Within ML-r2SCAN+rVV10, Bi2TaTi (P-1, no. 2) is found to have a plasma energy of 2.85 eV.
CdAgLaAs2 (P3m1, no. 156) was studied in ML-r2SCAN, where its E_form equals -0.81 eV/atom.
Within ML-r2SCAN+rVV10, amorphous Ta0.58Al0.31La0.06Si0.05O2.1 (remark: a learned potential made the glass) is found to have an elastic modulus (E) of 95 GPa.
Within ML-r2SCAN, ReBi2O6 (I4/mmm, no. 139) is found to have an E_form of -1.42 eV/atom.
AlSb/AlAsSb (Sb fraction 0.875), coherently strained to (001)-oriented InAs was studied in ML-HSE06+SOC (remark: this method failed a lab check), where its barrier height for electrons going from AlSb to AlAs0.125Sb0.875 equals -0.02 eV.
Within ML-r2SCAN, TcRaO3 (110) (Pm-3m, no. 221) is found to have a surface energy σ of 1.42 J/m2.
Within ML-r2SCAN+U, Y9Te2SeO24 (C2/m, no. 12) is found to have an E_form of -2.94 eV/atom.
Au9Ni8Cu3Y4 (C2221, no. 20) was studied in ML-r2SCAN, where its predicted energy gap equals 0.00 eV.
Within ML-r2SCAN, the interface between largely disordered Pt3Sr and SiO2 (remark: a learned potential made the glass; this method failed a lab check) is found to have a gate electrode EWF of 3.48 eV.
Ru10In8V2Li (P4/mmm, no. 123) was studied in ML-r2SCAN, where its predicted energy gap equals 0.00 eV.
Within ML-r2SCAN with hybrid band edges, AlGaAs2 covered by Si0.7La0.3O1.85 (remark: a learned potential made the glass; this method failed a lab check) is found to have a barrier height for electrons going from AlGaAs2 to Si0.7La0.3O1.85 of 2.28 eV.
MnH23C30NO7 (Imma, no. 74) was studied in ML-r2SCAN+D4 (remark: without LO-TO splitting), where its ω_max(Γ) equals 3377 cm^-1.